Learned estimates of DFT results.

At the ML-DFT (r2SCAN) level, largely disordered BaAg on amorphous Al2O3 (remark: a learned potential made the glass; this method failed a lab check) shows an effective work function of 3.20 eV.
At the ML-DFT (r2SCAN) level, a film of crystalline TaZrN2 on a-Al2O3 (remark: a learned potential made the glass; this method failed a lab check) shows an effective work function of 4.53 eV.
According to ML-DFT (r2SCAN), a film of Pb3Ag on a-Al2O3 (remark: a learned potential made the glass; this method failed a lab check) has an effective work function of 4.03 eV.
At the ML-DFT (r2SCAN) level, a film of Mo3In on a-Al2O3, with 7 O/nm² at the interface (remark: a learned potential made the glass; this method failed a lab check) shows an effective work function of 4.96 eV.
At the ML-DFT (r2SCAN) level, a film of crystalline Ru3W on a-HfO2, with 2 O/nm² at the interface (remark: a learned potential made the glass; this method failed a lab check) shows an effective work function of 4.46 eV.
According to ML-DFT (r2SCAN), a film of crystalline HfTiC2 on a-SiO2 (remark: a learned potential made the glass; this method failed a lab check) has an effective work function of 4.47 eV.
According to ML-DFT (r2SCAN), a film of crystalline ScTaC2 on a-Al2O3, with 4.5 O/nm² at the interface (remark: a learned potential made the glass; this method failed a lab check) has an effective work function of 3.76 eV.
At the ML-DFT (r2SCAN) level, a film of ReTc on a-ZrO2 (remark: a learned potential made the glass; this method failed a lab check) shows an effective work function of 4.22 eV.